Approximate values from a learned model for possibly hypothetical materials (not first-principles results):

* SnNbMoN6 in P42nm, No. 102: ML-r2SCAN+U shifted to the HSE06 gap birefringence value (Δn) at λ = 589 nm 0.47
* In2GeTe in I-42d, No. 122, (110)-oriented surface: ML-r2SCAN+rVV10 predicted surface electronic gap 0.22 eV